Surrogate-model predictions

{"formula": "polar orthorhombic HfO₂", "sg": "#29", "case": "Liᵢ-N_{O} associate", "xc": "ML-HSE06", "binding energy (positive if they attract) (N_O(-1) + Li_i(+1) → N_O–Li_i(0)) [eV]": 0.36}
{"formula": "beta-Ga₂O₃", "sg": "#12", "case": "Re_{Ga}-As_{Ga} associate", "xc": "surrogate HSE06", "binding energy (positive if they attract) (As_Ga(0) + Re_Ga(+1) → As_Ga–Re_Ga(+1)) [eV]": 0.21}
{"formula": "Si", "case": "Liᵢ-Te_{Si} associate", "xc": "ML-estimated HSE06", "remark": "shallow levels aren't counted", "transition level above valence band (+2/+1) [eV]": 0.34}
{"formula": "GaN", "case": "Fᵢ-Nb_{Ga} associate", "xc": "surrogate HSE06", "binding energy (positive if they attract) (Nb_Ga(+1) + F_i(-1) → Nb_Ga–F_i(0)) [eV]": 1}
{"formula": "4H-SiC", "case": "V_{Si}-Fe_{Si} associate", "xc": "ML-estimated HSE06", "binding energy (positive if they attract) (Fe_Si(-1) + v_Si(0) → Fe_Si–v_Si(-1)) [eV]": 0.57}
{"formula": "AlN", "case": "Mn_{Al}-Cl_{N} associate", "xc": "ML-estimated HSE06", "binding energy (positive if they attract) (Cl_N(+2) + Mn_Al(-1) → Cl_N–Mn_Al(+1)) [eV]": 1.72}
{"formula": "bixbyite In₂O₃", "case": "Zr_{In}-As_{O} associate", "xc": "surrogate HSE06", "binding energy (positive if they attract) (As_O(+5) + Zr_In(+1) → As_O–Zr_In(+6)) [eV]": -1.47}
{"formula": "alpha-quartz SiO₂", "case": "Cᵢ-C_{Si} associate", "xc": "estimated HSE06", "binding energy (positive if they attract) (Fermi level at the conduction band's bottom) [eV]": 1.62}